Machine-learning estimates, not calculations

| Compound | Symmetry | Case | Method | Remark | Result |
|---|---|---|---|---|---|
| diamond cubic Si | Fd-3m | B on Si's site next to Ga on Si's site | ML-predicted hybrid DFT (HSE06) | shallow levels aren't counted | transition level above valence band (0/-1) 0.21 eV |
| corundum (aluminium oxide) | - | Li_Al–O_i complex | estimated hybrid DFT (HSE06) | shallow levels aren't counted | transition level above valence band (-2/-4) 5.02 eV |
| wurtzite gallium mononitride | - | Be_Ga–Fe_i complex | surrogate hybrid DFT (HSE06) | shallow levels aren't counted | transition level above valence band (+2/+1) 0.37 eV |
| monoclinic ZrO2 | P21/c | Hf on Zr's site next to interstitial C | ML-predicted hybrid DFT (HSE06) | shallow levels aren't counted | transition level above valence band (-1/-2) 3.61 eV |
| InGaZnO4 (indium gallium zinc oxide) | P2/m, #10 | I_O–Re_Zn complex, long-range-ordered alloy | surrogate hybrid DFT (HSE06) | shallow levels aren't counted | transition level above valence band (+3/+2) 2.13 eV |
| rutile tin(IV) oxide | P42/mnm, #136 | Ca_Sn–Fe_Sn complex | ML-predicted hybrid DFT (HSE06) | shallow levels aren't counted | transition level above valence band (+2/+1) 0.06 eV |
| diamond (carbon) | - | Va_C–Na_i complex | estimated hybrid DFT (HSE06) | shallow levels aren't counted | transition level above valence band (-1/-2) 5.25 eV |
| 2H-molybdenum(IV) sulfide | P63/mmc, #194 | Se_S–Si_Mo complex | ML-hybrid DFT (HSE06) | shallow levels aren't counted | transition level above valence band (0/-1) 0.32 eV |
| zinc blende gallium(III) antimonide | F-43m, #216 | Cd_Ga–Cu_Ga complex | estimated hybrid DFT (HSE06) | shallow levels aren't counted | transition level above valence band (-2/-3) 0.53 eV |
| diamond-cubic germanium | Fd-3m, #227 | Ga_Ge–Zn_Ge complex | estimated hybrid DFT (HSE06) | shallow levels aren't counted | transition level above valence band (-2/-3) 0.5 eV |
| 4H-SiC | P63mc | La on Si's site next to Ti on Si's site | estimated hybrid DFT (HSE06) | shallow levels aren't counted | transition level above valence band (+1/0) 0.5 eV |
| cubic scandium(III) oxide | Ia-3, #206 | Ti_Sc–Li_i complex | surrogate hybrid DFT (HSE06) | shallow levels aren't counted | transition level above valence band (+1/0) 4.53 eV |
| β-trisilicon tetranitride | P63/m, #176 | Be_Si–Mg_Si complex | surrogate hybrid DFT (HSE06) | shallow levels aren't counted | transition level above valence band (+1/0) 0.21 eV |
| quartz (silicon(IV) oxide) | P3221, #154 | Ge_Si–Cu_i complex | surrogate hybrid DFT (HSE06) | shallow levels aren't counted | transition level above valence band (+2/+1) 1.32 eV |
| monoclinic HfO2 | P21/c | F on O's site next to Nb on Hf's site | surrogate hybrid DFT (HSE06) | shallow levels aren't counted | transition level above valence band (0/-2) 5.67 eV |
| cubic yttrium(III) oxide | Ia-3, #206 | Zr_Y–Co_i complex | surrogate hybrid DFT (HSE06) | shallow levels aren't counted | transition level above valence band (+2/+1) 3.95 eV |
| hexagonal lanthanum(III) oxide | - | Ca_La–H_i complex | ML-hybrid DFT (HSE06) | shallow levels aren't counted | transition level above valence band (0/-2) 3.56 eV |
| wurtzite zinc monoxide | - | Li_Zn–P_Zn complex | surrogate hybrid DFT (HSE06) | shallow levels aren't counted | transition level above valence band (+2/0) 2.19 eV |
| antiferrodistortive strontium titanium oxide | - | Fe_Ti–Y_Sr complex | ML-hybrid DFT (HSE06) | shallow levels aren't counted | transition level above valence band (+3/+2) 0.35 eV |
| cubic indium sesquioxide | - | N_O–P_In complex | ML-predicted hybrid DFT (HSE06) | shallow levels aren't counted | transition level above valence band (+3/+1) 1.28 eV |
| beta-gallia | - | Ge_Ga–F_i complex | surrogate hybrid DFT (HSE06) | shallow levels aren't counted | transition level above valence band (+2/+1) 0.21 eV |
| wurtzite aluminium nitride | P63mc, #186 | Mg_Al–O_i complex | ML-estimated hybrid DFT (HSE06) | shallow levels aren't counted | transition level above valence band (-1/-3) 3.69 eV |
| rutile (titanium(IV) oxide) | - | Si_Ti–O_i complex | ML-predicted hybrid DFT (HSE06) | shallow levels aren't counted | transition level above valence band (0/-2) 2 eV |
| wurtzite beryllium monoxide | - | Ca_Be–Co_i complex | estimated hybrid DFT (HSE06) | shallow levels aren't counted | transition level above valence band (0/-1) 7.5 eV |